Estimates from a network trained on simulations for possibly hypothetical materials (not first-principles results)

tetragonal NbMgSi in #129 | ML-r2SCAN | wavelength at the reflectance minimum 560 nm
orthorhombic Ni5MgAg6 in #65 | ML-r2SCAN | wavelength at the reflectance minimum 470 nm
PtAg2Ga8 in C2/m | ML-r2SCAN | wavelength at the reflectance minimum 566 nm
Ru3Au in P-6m2 | ML-r2SCAN | wavelength at the reflectance minimum 535 nm
monoclinic Mn4CaGe2 in #11 | ML-r2SCAN | wavelength at the reflectance minimum 496 nm
Li3Ca9Ce12Al9P in Immm | ML-r2SCAN | wavelength at the reflectance minimum 491 nm
orthorhombic Pt2Ga13Mg7Tb3Sr3 in #25 | ML-r2SCAN | wavelength at the reflectance minimum 507 nm
orthorhombic Al11Mg3 in #71 | ML-r2SCAN | wavelength at the reflectance minimum 703 nm
FeCo5Ag4 in P4/mmm | ML-r2SCAN | wavelength at the reflectance minimum 466 nm
Ca2Pd2Sb in C2/c | ML-r2SCAN | wavelength at the reflectance minimum 473 nm
BiSc6Se5 in C2/m | ML-r2SCAN+rVV10 | wavelength at the reflectance minimum 594 nm
tetragonal Pd5Sc4Ca2Ba7 in #123 | ML-r2SCAN | wavelength at the reflectance minimum 431 nm
tetragonal Ga2Rh3Mg in #123 | ML-r2SCAN | wavelength at the reflectance minimum 585 nm
cubic RuSn3Cu2La3K in #221 | ML-r2SCAN | wavelength at the reflectance minimum 512 nm
monoclinic RhNi2Zn8 in #12 | ML-r2SCAN | wavelength at the reflectance minimum 470 nm
Zn6VSn in P4/mmm | ML-r2SCAN | wavelength at the reflectance minimum 558 nm
cubic RhZn2Ti in #216 | ML-r2SCAN | wavelength at the reflectance minimum 425 nm
monoclinic Hf3In3As2Ir4Au3 in #11 | ML-r2SCAN | wavelength at the reflectance minimum 497 nm
orthorhombic Ga3Pt2Sr3 in #63 | ML-r2SCAN | wavelength at the reflectance minimum 476 nm
monoclinic Ni8Zn3Mn2Zr2La in #8 | ML-r2SCAN | wavelength at the reflectance minimum 483 nm
tetragonal PtIrMnF in #119 | ML-r2SCAN | wavelength at the reflectance minimum 569 nm
orthorhombic NdSiTl in #36 | ML-r2SCAN | wavelength at the reflectance minimum 487 nm
WCrCo2 in P4/mmm | ML-r2SCAN | wavelength at the reflectance minimum 479 nm
AlV2Cr2NiMo2 in P4mm | ML-r2SCAN | wavelength at the reflectance minimum 495 nm
orthorhombic MoTa2N5 in #63 | ML-r2SCAN | wavelength at the reflectance minimum 549 nm
hexagonal V8Hf4Ge6C3 in #194 | ML-r2SCAN | wavelength at the reflectance minimum 467 nm
hexagonal PdCaSc in #189 | ML-r2SCAN | wavelength at the reflectance minimum 412 nm
orthorhombic WNbTa14 in #65 | ML-r2SCAN | wavelength at the reflectance minimum 555 nm
trigonal Ga9Zr2Sc in #156 | ML-r2SCAN | wavelength at the reflectance minimum 576 nm
Sc6PtAg5 in Pbcm | ML-r2SCAN | wavelength at the reflectance minimum 466 nm
monoclinic Sn2Zn9La6Ca3Ba in #5 | ML-r2SCAN | wavelength at the reflectance minimum 608 nm
monoclinic Al2Cu2Pt in #15 | ML-r2SCAN | wavelength at the reflectance minimum 493 nm